Learned estimates of DFT results for possibly hypothetical materials (not first-principles results)

With ML-r2SCAN, we obtain for As2MoO8Sr in I4/mmm, #139 a F_vib(298 K) of 42 meV/atom.

With ML-r2SCAN, we obtain for MgPd2V4 in I4/mmm, #139 a F_vib(298 K) of -9 meV/atom.

Calculations on BaO3Tc in P2_1/m, #11 with ML-r2SCAN+U yield a F_vib(298 K) of 23 meV/atom.

With ML-r2SCAN+rVV10, we obtain for BaRa3S4 in P4/mmm, #123 a F_vib(298 K) of -50 meV/atom.

Calculations on Na2SrO2 in P-3m1 with ML-r2SCAN yield a F_vib(298 K) of 7 meV/atom.

With ML-r2SCAN, we obtain for BaFS2Sc in P4/mmm, #123 a F_vib(298 K) of -14 meV/atom.

Calculations on GaMgRhTi in P2_1, #4 with ML-r2SCAN yield a F_vib(298 K) of -7 meV/atom.

With ML-r2SCAN+rVV10, we obtain for P2SZn4 in I-42d, #122 a F_vib(298 K) of -12 meV/atom.